Learned estimates of DFT results for known or invented materials

* (2 0 1) CaNa2Cl4 surface (Cmmm, orthorhombic): ML-r²SCAN+rVV10 ionization potential (IP) 7.24 eV